Neural-network predictions for real and hypothetical materials (not calculations):

ML-r2SCAN meta-GGA gives monoclinic Rh4AuSr5 [Cc] a visible light transmission (VLT) through a 10 nm film of 34.9 %. ML-r2SCAN meta-GGA predicts that HoMg2S3 [P-3m1] has a visible light transmission (VLT) through a 10 nm film of 84.4 %.